Predictions of a model fitted to DFT for real and hypothetical materials:

Within ML-DFT-r2SCAN, Rb$_{2}$Be$_{3}$S$_{4}$ (space group Imm2) is found to have a mean lattice thermal conductivity with one isotope of each element at 300 K by the Boltzmann equation in r2SCAN of 3.6 W/(m K).
A dilute Ge solute in Al (space group Fm-3m) was studied in ML-DFT-r2SCAN, where its heat of solution from its element equals 0.68 eV.
the (101) Lu$_{2}$Mg$_{5}$Al$_{6}$Ag surface (space group P4) was studied in ML-DFT-r2SCAN, where its work function equals 3.86 eV.
Within ML-HSE06 + SOC, the Al$_{0.25}$In$_{0.75}$As/Hg$_{0.125}$Zn$_{0.6875}$Cd$_{0.1875}$Se heterojunction on a (001) InP substrate (remark: this method failed a lab check) is found to have an electron barrier from the first layer into the second of 0.03 eV.